# Output of a DFT surrogate for possibly hypothetical materials

Compound  Functional  Remark  Electron barrier [eV]
a-Hf0.6Ta0.4O1.6N0.4–GaN interface  ML-r²SCAN with hybrid band edges  a learned potential made the glass; this method failed a lab check  1.01
amorphous Y0.6Ge0.4O1.7 on In2AsP  ML-r²SCAN with hybrid band edges  a learned potential made the glass; this method failed a lab check  2.49
amorphous Al0.7Si0.3O1.65 on Si  ML-r²SCAN with hybrid band edges  a learned potential made the glass; this method failed a lab check  1.86
amorphous Sc0.8Ta0.2O1.24N0.31 on monolayer WS2  ML-r²SCAN with hybrid band edges  a learned potential made the glass; this method failed a lab check  1.74
amorphous Zr2Pr2O7 on GaN  ML-r²SCAN with hybrid band edges  a learned potential made the glass; this method failed a lab check; 4f levels left out  1.57
a-Dy0.9B0.1O1.09N0.27–4H-SiC interface  ML-r²SCAN with hybrid band edges  a learned potential made the glass; this method failed a lab check; 4f levels left out  -0.05
amorphous Al0.6Si0.4O0.38N0.88 on monolayer WSe2  ML-r²SCAN with hybrid band edges  a learned potential made the glass; this method failed a lab check  1.19
a-Ti0.9B0.1O1.19N0.51–Si interface  ML-r²SCAN with hybrid band edges  a learned potential made the glass; this method failed a lab check  -0.09